Zn2Ag6Ni [C2/m] by ML-r2SCAN -> unscreened plasma energy of free electrons 7.02 eV
Pd3TlAl21Y14 [P4/mbm] by ML-r2SCAN -> unscreened plasma energy of free electrons 2.15 eV
Zn3Au2PdSc2 [P-4m2] by ML-r2SCAN -> unscreened plasma energy of free electrons 5.41 eV
PdNi3Sr2As4 [P-4m2] by ML-r2SCAN -> unscreened plasma energy of free electrons 3.83 eV
Cu4Ga4Er [Pm-3m] by ML-r2SCAN -> unscreened plasma energy of free electrons 5.98 eV
RbY3Ti2Cu3Se2O8 [P4/mmm] by ML-r2SCAN -> unscreened plasma energy of free electrons 1.75 eV
Ru4GaTa5 [P4/mmm] by ML-r2SCAN -> unscreened plasma energy of free electrons 4.04 eV
CuPd2Ba6 [C2/m] by ML-r2SCAN+rVV10 -> unscreened plasma energy of free electrons 2.33 eV
AuIn2Sr [Cmcm] by ML-r2SCAN -> unscreened plasma energy of free electrons 4.27 eV
InPd3Tm2 [P-3m1] by ML-r2SCAN -> unscreened plasma energy of free electrons 4.54 eV
Ru2Al2Sc2HfO [F-43m] by ML-r2SCAN -> unscreened plasma energy of free electrons 1.60 eV
CaRuIrSi2 [I-4m2] by ML-r2SCAN -> unscreened plasma energy of free electrons 4.23 eV
Co2PdSc2 [C2/m] by ML-r2SCAN -> unscreened plasma energy of free electrons 2.47 eV
PtPdCa3Ba3 [Pmmm] by ML-r2SCAN -> unscreened plasma energy of free electrons 2.20 eV
SnCu2HfGe [P2/c] by ML-r2SCAN -> unscreened plasma energy of free electrons 3.50 eV
SnGa4InAl3 [I4/mmm] by ML-r2SCAN -> unscreened plasma energy of free electrons 8.11 eV
GaZrLaTe2Se2 [Imma] by ML-r2SCAN+rVV10 -> unscreened plasma energy of free electrons 1.22 eV
Ba2Al15Fe9Tc [P6/mmm] by ML-r2SCAN -> unscreened plasma energy of free electrons 2.34 eV
Ga5AuCa [P4/mmm] by ML-r2SCAN -> unscreened plasma energy of free electrons 6.42 eV
MoNb4Ti2Hf [P4mm] by ML-r2SCAN -> unscreened plasma energy of free electrons 5.08 eV
Rh9La3B2As [P-3m1] by ML-r2SCAN -> unscreened plasma energy of free electrons 2.51 eV
BiSc4 [Imma] by ML-r2SCAN -> unscreened plasma energy of free electrons 1.94 eV
Pd6Ca2GeB [R-3m] by ML-r2SCAN -> unscreened plasma energy of free electrons 3.66 eV
Mn7CoNi14Bi8Rh2 [P4/mmm] by ML-r2SCAN+rVV10 -> unscreened plasma energy of free electrons 4.44 eV
AlPt4Ge3 [P4/mmm] by ML-r2SCAN -> unscreened plasma energy of free electrons 5.32 eV
In5Nb2 [P-6m2] by ML-r2SCAN -> unscreened plasma energy of free electrons 3.14 eV
Ba3In4Hf2 [C2/m] by ML-r2SCAN -> unscreened plasma energy of free electrons 1.95 eV
Pd3Ir4ScSr2 [P-4m2] by ML-r2SCAN -> unscreened plasma energy of free electrons 3.51 eV
P12As3Au [P4/mmm] by ML-r2SCAN -> unscreened plasma energy of free electrons 3.72 eV
IrAl3 [Cmcm] by ML-r2SCAN -> unscreened plasma energy of free electrons 4.14 eV
MoAu4 [I4/mmm] by ML-r2SCAN -> unscreened plasma energy of free electrons 6.27 eV
Pd6FeLi5 [Immm] by ML-r2SCAN -> unscreened plasma energy of free electrons 4.45 eV